Machine-learning estimates, not calculations

Task: estimate the ML-r2SCAN result for diffusion of the Cl(Si)-V(Si) complex in 4H-silicon carbide (space group No. 186) (charge state 0).
Answer: migration barrier 4.84 eV